Estimates, from a fitted model

For each compound: ML-estimated formation enthalpy [eV per atom]; ML-estimated bulk modulus [GPa]
PtI₃ is -0.22 18.6
FeGa4 is -0.17 95
Fe5Pd is -0.01 157
Rb₂CeNb₂BrO₇ is -2.93 53
La₂BN₃ (C2/c) is -1.55 119
BaIr is -0.22 49.3
Na₂LiClO is -1.89 39.9
Ba₂C is -0.02 19.8
Dy₂FeMo₃As₂O₁₈ is -2.24 80
CuSbF7 is -2.19 16.1
K₂PbBr₆ is -1.28 13.7
Y₃Te₂ is -1.30 61
Be₄InNi is -0.14 131
La13Cu12Sb4 (I-43m) is -0.51 54
AlS2 is -1.06 45.5
Ca₃MnC₄N₈ is -0.70 78
HfSb is -0.73 103
ZnGa is -0.06 68
SiN is -1.19 87
SiTe₂H₄O₁₀ (Fddd) is -1.45 56
Al₂Te₃O₈ (C2/c) is -1.99 50
Zr₂W₅ (R3̄m) is -0.05 233
Pr₂CrSnO₇ is -2.94 170
Gd6Ho2S7O5 is -3.13 97
KClS₄ is -0.61 12.9
K₃H₄Cl₇ is -1.43 13.8
Ni₂Ge is -0.31 178
SiH4 is 0.03 3.52
Li₉N₀.₈₈S₃.₁₂ is -1.19 44.8
Sb₃Cu₂ is -0.06 65
Ag₆As₄S₉ is -0.16 33.1
RhNi₇ (Fm3̄m) is -0.02 192